Machine-learning estimates, not calculations

Within ML-estimated r2SCAN, Ru migration by the interstitial mechanism in HfSiO4 in I41/amd (zircon-type, charge +4) is found to have an energy barrier for diffusion (excluding formation) of 1.52 eV. Diffusing Ar interstitials carrying total charge 0 in ZnO (wurtzite) was studied in estimated HSE06, where its migration barrier equals 0.85 eV. Li on interstitial sites, q = +1 in InGaAs2 (ordered zinc-blende) was studied in surrogate r2SCAN, where its long-range migration barrier equals 0.49 eV. Pt atom at an interstitial site with charge +2 in ZnSe in F-43m (zinc-blende) was studied in ML-estimated r2SCAN, where its long-range migration barrier equals 0.93 eV.